Calculated results with some random noise added

α-quartz SiO2, carbon at an oxygen site next to a potassium atom at an interstitial site by approximate HSE06 -> neutral binding energy 4.08 eV
4H-SiC, oxygen substituting for carbon next to a sulfur atom occupying a carbon site by approximate HSE06 -> binding energy at E_F = the conduction band's bottom 0.89 eV
monoclinic ZrO2, scandium substituting for zirconium beside substitutional aluminum on the zirconium sublattice by approximate HSE06 (remark: the host may rearrange around Al_Zr–Sc_Zr(0)) -> binding energy (positive if they attract) (Al_Zr(0) + Sc_Zr(0) → Al_Zr–Sc_Zr(0)) 0.99 eV
zinc-blende GaAs, B occupying one Ga site immediately neighbouring substitutional S on the As site by approximate HSE06 -> binding energy (positive if they attract) (between neutral defects) -0.22 eV
rock-salt MgO, Sc on Mg's site next to interstitial H by approximate HSE06 -> binding energy (positive if they attract) (Sc_Mg(+1) + H_i(-1) → Sc_Mg–H_i(0)) 1.53 eV
rutile GeO2, As_Ge-Ga_Ge complex by approximate HSE06 -> binding energy (positive if they attract) (Fermi level at mid-gap) 0.72 eV
wurtzite GaN, complex of a V_Ga vacancy and a F_i interstitial by approximate HSE06 (remark: v_Ga–F_i(0) can rearrange into a lower defect; v_Ga–F_i can rearrange into a lower defect; F_i can rearrange into a lower defect) -> binding energy (positive if they attract) (between neutral defects) 2.59 eV
h-BN in P63/mmc, Al_B-Al_B complex by approximate HSE06 (remark: Al_B–Al_B(-1) has rearranged away from the named sites; some electrons of Al_B(-2) may be the host's own) -> binding energy (Fermi level at the conduction band's bottom) 0.04 eV
C in Fd-3m, single H interstitial with one B atom in place of a host C atom as its nearest neighbour by approximate HSE06 -> binding energy (positive if they attract) (B_C(-1) + H_i(+1) → B_C–H_i(0)) 3 eV
monoclinic HfO2 in P21/c, Sn on the Hf site beside a N_O substitution by approximate HSE06 -> fixed-charge binding energy for N_O(+2) + Sn_Hf(0) → N_O–Sn_Hf(+2) 0.39 eV
rhombohedral perovskite LaAlO3, N in place of one O atom beside substitutional Ca on the La sublattice by approximate HSE06 -> energy lowering upon pairing, Ca_La(-1) + N_O(0) → Ca_La–N_O(-1) 0.08 eV
rutile SnO2, 1NN complex of F occupying one O site with substitutional F on the O site by approximate HSE06 -> fixed-charge binding energy (q = +2) 0.05 eV
HfZrO4 in Pc, nearest-neighbor pair of Sr in place of one Hf atom and a N_O substitution, an ordered alloy by approximate HSE06 -> binding energy (positive if they attract) (between neutral defects) 2.59 eV
germanium, B on Ge's site next to In on Ge's site by approximate HSE06 -> binding energy at E_F = the valence band's top -0.35 eV
α-Al2O3, C on the O site next to a Zn atom occupying an Al site by approximate HSE06 (remark: C_O–Zn_Al(+3) has rearranged away from the named sites; C_O(+4) may not be converged) -> charge-conserving binding energy for C_O(+4) + Zn_Al(-1) → C_O–Zn_Al(+3) 3.13 eV
zinc-blende InP in F-43m, Mg_In-Zn_In complex by approximate HSE06 -> binding energy with pair and constituents neutral 0.48 eV
zinc-blende SiGe in F-43m, complex of a B_Ge substitution and gallium substituting for silicon, an ordered alloy by approximate HSE06 -> energy released by the reaction B_Ge(-1) + Ga_Si(-1) → B_Ge–Ga_Si(-2) -0.09 eV
zinc-blende AlAs, empty As lattice site and a single O atom replacing As on neighbouring sites by approximate HSE06 (remark: the host may rearrange around O_As–v_As(0); O_As–v_As can rearrange into a lower defect) -> binding energy with the Fermi level at mid-gap 1.1 eV
silicon, Sn_Si-Te_Si pair by approximate HSE06 -> fixed-charge binding energy for Sn_Si(0) + Te_Si(+1) → Sn_Si–Te_Si(+1) 0.1 eV
InGaZnO4 in P2/m, 1NN complex of Sn substituting for In with an extra H atom between lattice sites, an ordered alloy by approximate HSE06 -> binding energy for Sn_In(+1) + H_i(+1) → Sn_In–H_i(+2) -0.53 eV
β-Si3N4, Ti replacing a Si atom next to the Si vacancy by approximate HSE06 (remark: Ti_Si–v_Si(-4) may not be converged; Ti_Si–v_Si can rearrange into a lower defect; v_Si(-4) may not be converged; v_Si can rearrange into a lower defect) -> complex binding energy with E_F at the conduction band's bottom -0.59 eV
zinc-blende ZnSe, Al_Zn-In_Zn complex by approximate HSE06 -> binding energy (positive if they attract) (Fermi level at the conduction band's bottom) 0.16 eV
hexagonal La2O3, V_O defect and the F-on-O substitution on neighbouring sites by approximate HSE06 -> binding energy with the Fermi level at the host's own trapped hole's level -0.58 eV
cuprite (Cu2O), Cl on O's site next to Zn on Cu's site by approximate HSE06 (remark: Cl_O–Zn_Cu(+2) is lower with its parts further apart) -> equilibrium binding energy at the valence band's top -0.92 eV